All values below are estimates from a machine-learned model of what the named method would give, not calculations or measurements. Some random noise has been added.

The entry for the Pt-Zn pair (Pt(Ge)–Zn(i)) in zinc blende SiGe (chemically ordered alloy) records the ML-HSE06 E_bind (neutral defects, isolated defects minus complex) as 1.91 eV.
ML-r²SCAN segregation energy (minimum dopant energy over interface sites minus its energy within the semiconductor) for a single vanadium interstitial where Hf5Si3 meets Ge(001) (remark: an idealized interface): -2.78 eV.
The interstitial detachment energy (cost of moving the added interstitial far from the cluster, all species neutral) obtained with ML-HSE06 for a single silver interstitial trapped by a vacancy whose nearest neighbours include one S in diamond cubic Si (Fd-3m) is 4.1 eV.
Going by ML-r²SCAN, the relaxed work of separation (cost per unit area of detaching the film, with the impurity on the more favourable face) for a layer of Pd(111) on a substrate of α-cristobalite-type SiO2(101) with boron at an areal density of 8.6 nm^-2 sandwiched between them (remark: not checked against measurements) should be 0.04 J/m2.
The ML-r²SCAN+rVV10 relaxed separation energy per unit area for TiN(001) in contact with Ti-terminated TiB2(0001) across an interface containing an amount of sulfur equivalent to 0.41 ML (remark: this method has passed no lab check, and failed one on pairs that react) is 1.4 J/m2.
